Crystal	Symmetry	Method	Shear modulus [GPa]
Zn7PuO4(O2)6	P1	ML-r²SCAN	41.2